Machine-learning estimates, not calculations

zinc-blende AlAs, Ti on Al's site next to interstitial Co by surrogate HSE06 (remark: shallow levels aren't counted) => transition level above valence band (+1/0) 1.42 eV
zinc-blende BAs, nearest-neighbour configuration of As substituting for B and Sc occupying one B site by ML-estimated HSE06 => energy lowering upon pairing, As_B(+1) + Sc_B(0) → As_B–Sc_B(+1) 0.06 eV
hexagonal GaN, As on N's site next to Y on Ga's site by estimated HSE06 (remark: shallow levels aren't counted) => transition level above valence band (+1/0) 0.62 eV
diamond (C), S at a site normally held by C immediately neighbouring an interstitial Cu atom by ML-HSE06 (remark: shallow levels aren't counted) => transition level above valence band (+1/0) 3.61 eV
Hf0.5Zr0.5O2 in hafnia's polar orthorhombic form, with Hf and Zr in alternate (001) planes, first-neighbour pair formed by the W-on-Hf substitution and Li at an interstitial site by ML-predicted HSE06 (remark: shallow levels aren't counted) => depth of the +2/+1 level below the CBM 2.24 eV
monoclinic ZrO2, C in place of one O atom paired with a N interstitial by surrogate HSE06 => binding energy evaluated at mid-gap 3.66 eV
hexagonal La2O3 (P-3m1), complex of P occupying one La site and Mg on the La sublattice at nearest-neighbour separation by estimated HSE06 => complex binding energy for total charge +1 0.61 eV
4H-SiC, first-neighbour pair formed by the Cu interstitial and a vacancy on the C sublattice by ML-HSE06 => binding energy of the pair in charge state +1 2.08 eV